Machine-learning estimates, not calculations

a P-43n Ag3PO4(110)/Fm-3m KCl(110) stack was studied in estimated r2SCAN+rVV10, where its work of interfacial separation equals 0.71 J/m2.
P-62m TaN(10-11) on Pna21 MgSiN2(010) was studied in estimated r2SCAN+rVV10 (remark: this method failed a lab check: work of separation), where its work of interfacial separation equals 2.24 J/m2.
a P63/mmc C(0001)/P4/mbm Ta3B2(110) stack was studied in estimated r2SCAN+rVV10, where its work of interfacial separation equals 1.52 J/m2.
Within estimated r2SCAN+rVV10, a Pm-3n Nb3Au(110)/Pm-3m AuZn(110) stack is found to have a work of interfacial separation of 3.49 J/m2.